Rough figures, taken from calculations and perturbed at random

approximate DFT (r2SCAN) gives As migration by the interstitial mechanism in SiC (P63mc) (4H, charge +1, unpaired electrons: 2) (remark: If the spin changes on the way, to 0 unpaired electrons, the barrier in HSE06 could be as low as 3.06 eV) a migration barrier in the (0 0 1) plane of 2.84 eV. approximate hybrid DFT (HSE06) gives a Nb_Hf-S_O pair in monoclinic hafnium oxide (P21/c) (remark: a level of Nb_Hf–S_O may be missing) a complex binding energy (positive = bound) for neutral pair from neutral constituents of -0.07 eV.